Estimates for ideal, clean interfaces

{"compound": "TaN(112̄0) [P6̄2m]/NdOCl(001) [P4/nmm] junction", "method": "ML-predicted r2SCAN+rVV10", "remark": "this method failed a lab check: work of separation", "W_sep [J/m²]": 0.39}
{"compound": "YRh₂(110) [Fd3̄m]/HoMg(110) [Pm3̄m] junction", "method": "ML-predicted r2SCAN+rVV10", "W_sep [J/m²]": 3.36}
{"compound": "Au(110) [Fm3̄m]/Ca₂Al₂O₅(010) [Ima2] junction", "method": "ML-predicted r2SCAN+rVV10", "remark": "this method failed a lab check: work of separation", "W_sep [J/m²]": 1.12}
{"compound": "BeAl₂O₄(101) (olivine type)/Be(0001) interface", "method": "ML-predicted r2SCAN+rVV10", "remark": "this method failed a lab check: a work of adhesion's change between two substrates", "W_sep [J/m²]": 1.16}
{"compound": "MgO(100) [Fm3̄m]/NiCl₂(0001) [R3̄m] junction", "method": "ML-predicted r2SCAN+rVV10", "W_sep [J/m²]": 0.4}
{"compound": "DyCl₃(010) [Cmcm]/Pb₂O₃(101̄) [P2₁/c] junction", "method": "ML-predicted r2SCAN+rVV10", "W_sep [J/m²]": 0.3}
{"compound": "Ag(111) [Fm3̄m]/CsS(011) [Immm] junction", "method": "ML-predicted r2SCAN+rVV10", "remark": "this method failed a lab check: work of separation", "W_sep [J/m²]": 0.36}
{"compound": "P-3m1 Ti2O(01-11) on P4/mbm Nb3B2(111)", "method": "ML-predicted r2SCAN+rVV10", "W_sep [J/m²]": 4.39}
{"compound": "Li₂Se(110) [Fm3̄m]/AgLaOS(102) [P4/nmm] junction", "method": "ML-predicted r2SCAN+rVV10", "W_sep [J/m²]": 0.76}
{"compound": "TiN(100) [Fm3̄m]/ScAuSn(100) [F4̄3m] junction", "method": "ML-predicted r2SCAN+rVV10", "remark": "this method failed a lab check: work of separation", "W_sep [J/m²]": 1.12}
{"compound": "Tm(101̄1) [P6₃/mmc]/TaAs(103) [I4₁md] junction", "method": "ML-predicted r2SCAN+rVV10", "W_sep [J/m²]": 3.07}
{"compound": "MoP(101̄1) [P6̄m2]/Ti₃B₄(001) [Immm] junction", "method": "ML-predicted r2SCAN+rVV10", "W_sep [J/m²]": 4.04}
{"compound": "Co₂MnGa(110) [Fm3̄m]/WC(101̄0) [P6̄m2] junction", "method": "ML-predicted r2SCAN+rVV10", "W_sep [J/m²]": 4.55}
{"compound": "Pnma PtSi(011) on Ibam Ba2ZnBi2(011)", "method": "ML-predicted r2SCAN+rVV10", "remark": "this method failed a lab check: work of separation", "W_sep [J/m²]": 1.35}
{"compound": "TiAlN₂(001) [P4/mmm] [rock salt (100)]/TiSi₂(010) [Cmcm] junction", "method": "ML-predicted r2SCAN+rVV10", "W_sep [J/m²]": 2.88}
{"compound": "Y₂C(0001) [R3̄m]/W₂C(010) [Pbcn] junction", "method": "ML-predicted r2SCAN+rVV10", "W_sep [J/m²]": 3.36}